1. Zn4OCu2 (#166): ML-r2SCAN reflectance (dip in reflectance) 47.9 %
2. Mg2PdAl6 (#164): ML-r2SCAN reflectance (dip in reflectance) 67.3 %
3. Hf2AsZn (#123): ML-r2SCAN reflectance (dip in reflectance) 42.7 %
4. La2ZnGa3Al4 (#115): ML-r2SCAN reflectance (dip in reflectance) 57.9 %
5. Mg5Al18V2PPd2 (P4/mbm): ML-r2SCAN reflectance (dip in reflectance) 63.3 %
6. Hf3Zr3SnAuO4 (Pmmm): ML-r2SCAN reflectance (dip in reflectance) 46.0 %
7. Ca2AgC (#154): ML-r2SCAN reflectance (dip in reflectance) 39.8 %
8. ordered Hf0.5Ti0.5Sn (#187): ML-r2SCAN reflectance (dip in reflectance) 43.3 %
9. Zr2MnAl (Fm-3m): ML-r2SCAN reflectance (dip in reflectance) 48.2 %
10. Yb4PtTeSe2 (P2/m): ML-r2SCAN+rVV10 reflectance (dip in reflectance) 21.1 %
11. Ta2Mo12IrW5 (#51): ML-r2SCAN reflectance (dip in reflectance) 55.4 %
12. Sr7V10 (#166): ML-r2SCAN reflectance (dip in reflectance) 48.7 %